Estimates, from a fitted model

ML-estimated forbidden gap [eV]
Ag2.96AsH0.04O4 | 1.72
EuPSe4Tl | 1.82
CaW0.51Cr0.49O4 | 3.22
CH5P2SnBr3 | 2.61
H2Zr0.2Ti0.8TeO6 | 3.48
Ir2MgO6 | 0.56
In0.45Ga1.55HgSe4 | 1.86
La10O7Te14W2 | 0.55
S2Pd0.291Pt0.679 | 0.78
Cu1.85Zn0.66Cd0.4356Ni0.0044SnS4.1 | 1.42
AgIn0.99Sn0.01O2 | 2.61
PrSe3Tb | 1.55
BiCoSe | 0.15
RbZn0.1Mn0.9As | 0.93
Si0.001B0.999 | 2.10
La10Se19 | 1.03
LaS6SbSr2 (No. 14) | 1.91
Tl0.85Cu0.15GaSe2 | 1.63
Bi2Te1.14Se1.86 | 0.24
Hf4O10Ti | 3.79
Yb2S2.85Se0.15 | 2.17
In1.8Cu0.2S2.8 | 1.71
CaCoOSe (No. 62) | 1.76
Rb0.2K0.8Ta3Te2O12 | 3.99
Dy2S4Zn | 2.78
Be2Si0.95Ge0.05O4 | 8.16
Al1.3ZnGa0.7O4 | 5.75
CsEuSe4Si | 1.51
Cs0.08K1.92S (No. 225) | 2.24
Rb0.5Na0.5In3Se5 | 2.03
CaMg0.7Ni0.3C2O6 | 4.74
Ni0.7Co0.3S2 | 0.36